Output of a DFT surrogate for possibly hypothetical materials

Crystal; Symmetry; Functional; Remark; Highest Γ-point phonon frequency [cm^-1]
WPu3Rb4KO15; P-1, #2; ML-DFT-r2SCAN; without LO-TO splitting; 850
Mo3Zr3Ca6O16; Cccm, #66; ML-r2SCAN+U; without LO-TO splitting; 767
CrCuF8; I4/m, #87; ML-r2SCAN+U; without LO-TO splitting; 743
ZrNa2Si2O7; P-1, #2; ML-DFT-r2SCAN; without LO-TO splitting; 1094
K2Fe2O7B2; P321, #150; ML-r2SCAN+U+rVV10; without LO-TO splitting; 1316
TaCu3Te3S; R3m, #160; ML-r2SCAN+rVV10; without LO-TO splitting; 387
CrLu2O6; C2/c, #15; ML-r2SCAN+U; without LO-TO splitting; 946
Sr7CaIr2O12; R32; ML-r2SCAN+U; without LO-TO splitting; 594
AgHfF5; Immm; ML-r2SCAN+U; without LO-TO splitting; 618
TeAs2O7; P-1, #2; ML-DFT-r2SCAN; without LO-TO splitting; 938
GdYGa18B4N24; Pnma; ML-DFT-r2SCAN; without LO-TO splitting; 1074
Nb2LaCs2O7Cl; P4/mmm, #123; ML-DFT-r2SCAN; without LO-TO splitting; 897
HfO2F; C2/c, #15; ML-r2SCAN+U; without LO-TO splitting; 1079
Ca2H3Cl; P-3m1, #164; ML-DFT-r2SCAN; without LO-TO splitting; 1057
AgCuP4; P21/c, #14; ML-DFT-r2SCAN; without LO-TO splitting; 466
V6Yb3O6S8; P-3, #147; ML-DFT-r2SCAN; without LO-TO splitting; 632
RhSi; Pmmn; ML-DFT-r2SCAN; without LO-TO splitting; 406
InCu2BS4; I-4, #82; ML-DFT-r2SCAN; without LO-TO splitting; 591
Ag2FeAlO4; P-3m1; ML-r2SCAN+U; without LO-TO splitting; 717
TaFe3Ba3Si2O14; P321, #150; ML-r2SCANh; without LO-TO splitting; 1003
silver gallium oxide; P63/mmc, #194; ML-DFT-r2SCAN; without LO-TO splitting; 698
Hf20Ge3Pd9; P63/mcm, #193; ML-DFT-r2SCAN; without LO-TO splitting; 235
CaSr2F6; I4/mmm, #139; ML-r2SCAN+rVV10; without LO-TO splitting; 393
MnFeCo6; P4/mmm; ML-DFT-r2SCAN; without LO-TO splitting; 295